Surrogate-model predictions

compound	method	remark	work of separation [J m⁻²]
Pm-3m TmAu(100) on Pnma SrY2O4(001)	estimated r2SCAN+rVV10	this method failed a lab check: work of separation	1.81
Cd (0001) bonded to ZnTiO₃ (101̄4)	estimated r2SCAN+rVV10	this method failed a lab check: a work of adhesion's change between two substrates	0.6
Pm-3m LuMg(111) on Pm-3m ZrRu(111)	estimated r2SCAN+rVV10	-	4.32
film of hexagonal Pt₂Si₃ (101̄0) on cubic TiIr₃ (100)	estimated r2SCAN+rVV10	-	4.32
film of TiSi₂ (001) [Fddd] on tetragonal Ag₂BaGeS₄ (110)	estimated r2SCAN+rVV10	this method failed a lab check: work of separation	1.35
I41/amd Sn(100) on P21/c MoO2(010)	estimated r2SCAN+rVV10	-	0.79
film of monoclinic HfO₂ (111) on tetragonal KInTe₂ (110)	estimated r2SCAN+rVV10	-	0.44
I4/m Zr5Te4(100) on R-3m Bi2Te3(0001)	estimated r2SCAN+rVV10	this method failed a lab check: work of separation	0.36